{"formula": "TmBiPo3 (001) surface", "sg": "Amm2, orthorhombic", "xc": "ML-DFT (r2SCAN)", "remark": "4f levels left out", "valence band maximum below the vacuum level [eV]": 5.01}
{"formula": "orthorhombic HfSi2(010) grown on TiSi2-type RuAl2(111)", "xc": "ML-r²SCAN+rVV10", "remark": "this method failed a lab check", "work of separation [J/m^2]": 3.01}
{"formula": "La13Gd3O24", "sg": "C2, monoclinic", "case": "O vacancy defect (VO), in the growth that favours it most", "xc": "ML-r²SCAN with HSE06 band edges", "remark": "further charges may be stable", "formation energy with the Fermi level at midgap [eV]": -1.55}
{"formula": "PdGaAl2", "sg": "P21/m, monoclinic", "xc": "ML-DFT (r2SCAN)", "estimated E_gap [eV]": 0.00}
{"formula": "Al0.875Ga0.125As0.5625P0.4375/In0.375Ga0.625P on AlAs0.9375P0.0625(001)", "xc": "ML-HSE06+SOC", "remark": "this method failed a lab check", "valence band offset of the first layer with respect to the second layer [eV]": -0.19}
{"formula": "interface of InAs with GaP1−xSbx (x = 0.875), coherently strained to (001)-oriented GaP", "xc": "ML-HSE06+SOC", "remark": "this method failed a lab check", "valence band offset of the first layer with respect to the second layer [eV]": -0.65}
{"formula": "monolayer MoS2 on Rh(111)", "xc": "ML-r²SCAN+rVV10", "ideal work of separation (unrelaxed) [J/m^2]": 1.67}
{"formula": "amorphous Mo58Co42 oxynitride with 42% N", "xc": "ML-r²SCAN with HSE06's shift", "remark": "a learned potential made the glass; this method failed a lab check", "estimated E_Tauc [eV]": 2.94}
{"formula": "glassy Al0.08Ga0.05Te0.68Se0.19", "xc": "ML-r²SCAN+D3", "remark": "a learned potential made the glass", "formation energy per atom [eV atom⁻¹]": -0.09}
{"formula": "BaV(SO4)2", "sg": "R-3", "case": "at 300 K", "xc": "ML-r²SCAN+U", "κ_lat without phonon-isotope scattering [W/m-K]": 3.10}
{"formula": "KIn7As6Te2", "sg": "P-4m2", "case": "(001) surface", "xc": "ML-DFT (r2SCAN)", "valence band maximum below the vacuum level [eV]": 2.26}
{"formula": "Rh2Sn contact to 3C-SiC(110)", "xc": "ML-r²SCAN with HSE06 band edges", "remark": "this method failed a lab check", "Schottky barrier Φ_n [eV]": 0.75}
{"formula": "ZnSeCl2", "sg": "P-1, triclinic", "xc": "ML-r²SCAN+rVV10", "bulk elastic modulus [GPa]": 17.3}
{"formula": "ε-GaSe(0001)/cubic GaAs(100) heterostructure", "xc": "ML-r²SCAN+rVV10 with HSE06 band edges", "valence band offset of the film with respect to the substrate [eV]": -1.17}
{"formula": "Na2B2Se7", "sg": "C2/c, monoclinic", "xc": "ML-DFT (r2SCAN)", "estimated E_gap [eV]": 1.91}
{"formula": "Ti5Si3 contact to BeTe(001)", "xc": "ML-DFT (r2SCAN)", "interface energy per unit area [J/m^2]": 1.02}